Surrogate-model predictions

monoclinic HfO2, V_Hf defect with the N interstitial as its nearest neighbour by ML-estimated HSE06 -> binding energy (positive if they attract) (between neutral defects) 4.99 eV
α-quartz SiO2, Nb_Si-Cu_i pair by estimated HSE06 (remark: shallow levels aren't counted) -> distance of the +1/0 level below the conduction band 3.39 eV
SiC in F-43m, P atom at an interstitial site in charge state +3, 3C by surrogate r2SCAN -> diffusion barrier 2.48 eV
α-Al2O3 in R-3c, Ca on the Al site next to a W atom occupying an Al site by ML-HSE06 (remark: shallow levels aren't counted) -> transition level below conduction band (+2/+1) 5.16 eV
beta-Si3N4 in P63/m, extra Fe atom between lattice sites and the Re_Si substitutional defect side by side by ML-estimated HSE06 -> binding energy of the -1 complex 1.38 eV
zinc-blende GaAs in F-43m, As in place of one Ga atom next to Ge substituting for Ga by ML-HSE06 -> binding energy at E_F = mid-gap -0.1 eV
2H-MoS2, 1NN complex of a single B atom replacing Mo with a single Ga atom replacing Mo by ML-HSE06 -> binding energy (Fermi level at the conduction band's bottom) -1.51 eV
diamond cubic Si in Fd-3m, Be_Si-Zr_Si pair by ML-estimated HSE06 (remark: shallow levels aren't counted) -> thermodynamic -1/-2 level above the valence band 0.57 eV
SiGe in F-43m, interstitial P diffusion, ordered zinc-blende, charge 0 by ML-estimated r2SCAN -> migration enthalpy 0.68 eV
diamond-cubic Ge in Fd-3m, In on Ge's site next to interstitial vanadium (V, which isn't a vacancy) by estimated HSE06 -> binding energy of the complex (isolated defects minus complex) for neutral defects 1.2 eV
bixbyite In2O3, La-on-In substitution with the H_i defect as its nearest neighbour by estimated HSE06 -> fixed-charge binding energy (q = +1) 0.18 eV
rutile SnO2 in P42/mnm, nearest-neighbor pair of a Cu_i interstitial and Hf at a Sn site by ML-HSE06 (remark: shallow levels aren't counted) -> transition level above valence band (+2/+1) 1.56 eV
m-ZrO2, zirconium vacancy next to a vacancy on the zirconium site by surrogate HSE06 -> fixed-charge binding energy (q = -3) 1.4 eV
BeO in P63mc, S on interstitial sites [0], wurtzite by ML-HSE06 -> rate-limiting migration barrier 1.54 eV
rutile TiO2, interstitial C next to interstitial Cr by estimated HSE06 (remark: shallow levels aren't counted) -> (+2/+1) level measured from the valence band maximum 2.55 eV
zinc-blende ZnSe, Mn interstitial in charge state +2 by ML-estimated HSE06 -> hopping barrier for long-range diffusion 0.61 eV
wurtzite AlN in P63mc, N vacancy next to an extra, interstitial Li atom by ML-predicted HSE06 -> binding energy (Fermi level at the conduction band's bottom) 2.75 eV
alpha-quartz GeO2, nearest-neighbor pair of a La atom occupying a Ge site and a Cl atom occupying an O site by estimated HSE06 (remark: shallow levels aren't counted) -> position of the +1/0 level above the VBM 1.44 eV
In0.5Ga0.5As, with In and Ga in alternate (001) planes (the real alloy is mostly random), nearest-neighbour pair of Al on the In sublattice and Ag occupying one Ga site by ML-estimated HSE06 -> pair binding energy for a Fermi level at mid-gap 0.08 eV
β-Ga2O3, first-neighbour pair formed by N at an interstitial site and Ca at a site normally held by Ga by ML-predicted HSE06 (remark: shallow levels aren't counted) -> +1/0 level relative to the VBM 1.78 eV
sphalerite (ZnS), Ag on Zn's site next to Mg on Zn's site by surrogate HSE06 -> binding energy when E_F lies at the conduction band's bottom 0.06 eV
HfZrO4 in Pc, As_Hf-I_O complex, an ordered alloy by ML-HSE06 (remark: shallow levels aren't counted) -> CBM-referenced depth of ε(+8/+7) 5.48 eV
c-BN, one C atom in place of a host N atom next to one Ag atom in place of a host B atom by surrogate HSE06 -> energy lowering upon pairing, Ag_B(0) + C_N(-1) → Ag_B–C_N(-1) 1.25 eV
rock-salt MgO, B_Mg-C_O complex by ML-estimated HSE06 (remark: shallow levels aren't counted) -> transition level above valence band (+7/+5) 0.21 eV
zinc-blende CdTe, La at a Cd site paired with a Ti_Cd substitution by ML-HSE06 -> binding energy (positive if they attract) (Fermi level at mid-gap) -0.02 eV
zinc-blende InP, N_i interstitial beside As on the In site by ML-estimated HSE06 (remark: shallow levels aren't counted) -> thermodynamic charge transition level (0/-1) from the valence band 1.22 eV
wurtzite ZnO, complex of Hf replacing a Zn atom and a vacancy on the O site by ML-HSE06 -> binding energy with the Fermi level at mid-gap -1.08 eV
diamond, nearest-neighbor pair of a Na_i interstitial and an extra, interstitial hydrogen atom by surrogate HSE06 -> binding energy with the Fermi level at mid-gap 0.86 eV
SnO in P4/nmm, +1 state of N atom at an interstitial site, tetragonal by estimated r2SCAN -> energy barrier for diffusion (excluding formation) 1.25 eV
zircon, ZrSiO4, Ca on Si's site next to interstitial Cr by ML-predicted HSE06 (remark: shallow levels aren't counted) -> charge transition level (-1/-2) below the conduction band minimum 1.01 eV
rhombohedral LaAlO3, first-neighbour pair formed by Ge at a site normally held by Al and an interstitial Mn atom by estimated HSE06 (remark: shallow levels aren't counted) -> CBM-referenced depth of ε(+2/+1) 1.88 eV
Sc2O3 in Ia-3, migration of interstitial iron, bixbyite, charge +2 by ML-predicted r2SCAN -> hopping barrier for long-range diffusion 1.39 eV